Q: What does ML-DFT (r2SCAN) give for trigonal lithium hexafluorohafnate (Li₂HfF₆) in P3̄1m?
A: The effective LO phonon energy ħω_LO is 64 meV.